However they are worded, all statements below give machine-learned estimates of the named method's results, not calculations or measurements. Some random noise has been added.

Entry for interstitial Ta at the interface between La5Si3 (relaxed from COD 1531377) and Ge(100) (remark: an idealized interface): ML-estimated r²SCAN bulk-to-interface segregation energy = about -4.2 eV.
System: the ZrGe2/Ge(100) heterointerface hosting the N interstitial (remark: an idealized interface); functional: ML-estimated r²SCAN; segregation energy (energy change on moving the dopant from inside the semiconductor to its most stable interface site): -3.50 eV.
In the case of C occupying one Si site at the Si(100) face beneath a layer of Pt3In (relaxed from COD 9009698) (remark: an idealized interface), the segregation energy per atom (most stable interface position minus a position inside the semiconductor) from ML-estimated r²SCAN is about -0.6 eV.
The ML-estimated r²SCAN functional places the segregation energy (final minus initial energy as the dopant leaves the semiconductor interior for the best interface site) for the Ta2Ni/Si(100) heterointerface hosting an interstitial Al atom (remark: an idealized interface) at about -1.1 eV.
For the segregation energy (final minus initial energy as the dopant leaves the semiconductor interior for the best interface site) of a single C atom replacing Si where Pt meets Si(110) (remark: an idealized interface), ML-estimated r²SCAN yields -1.1 eV.
Question: For a substitutional B atom at the buried interface of NbSi2-covered SiGe(100) (remark: an idealized interface), what is the dopant segregation energy (positive if the dopant prefers the semiconductor interior to every interface site) in ML-estimated r²SCAN? Answer: about -0.4 eV.
We consider the Li interstitial at the Si(100) face beneath a layer of Mo (bcc) (remark: an idealized interface), for which the ML-estimated r²SCAN segregation energy (best interface site versus semiconductor bulk, negative values favour pile-up) is about -0.76 eV.
In the ML-estimated r²SCAN description of Zn at a site normally held by Si at the Si(111) face beneath a layer of ScSi (remark: an idealized interface), the solute segregation energy (energy with the dopant at its preferred interface site less that with it in the semiconductor) is -1.6 eV.
For the interface segregation energy for Zr3Ga2 on Si(100) with the Be_Si substitutional defect at the interface (remark: an idealized interface), the ML-estimated r²SCAN value is -2.5 eV.
